Surrogate-model predictions

Calculations on V2GaC (10-10) with a Th (110) overlayer with ML-predicted r²SCAN+rVV10 yield a work of separation of 2.54 J/m^2.
With ML-predicted r²SCAN+rVV10, we obtain for MgSe2 (100) with a CaSe (100) overlayer a work of separation of 0.37 J/m^2.
Calculations on I41md NbAs(001) on P63/mmc Ta4AlC3(0001) with ML-predicted r²SCAN+rVV10 yield a work of separation of 4.53 J/m^2.
Calculations on La2O2Se (0001) with a Gd3BiO3 (20-1) overlayer with ML-predicted r²SCAN+rVV10 yield a work of separation of 1.45 J/m^2.
Calculations on P21/c SrNb2O6(101) on Pnma TaVO5(100) with ML-predicted r²SCAN+rVV10 yield a work of separation of 0.56 J/m^2.
With ML-predicted r²SCAN+rVV10, we obtain for MoN (10-11) with a PtGe (001) overlayer a work of separation of 2.71 J/m^2.
With ML-predicted r²SCAN+rVV10, we obtain for I-4 Zr3Te(110) on P42/mnm SnO2(100) (remark: this method failed a lab check: work of separation) a work of separation of 5.35 J/m^2.
Calculations on PdSi (111) with a PdGe (101) overlayer with ML-predicted r²SCAN+rVV10 yield a work of separation of 2.32 J/m^2.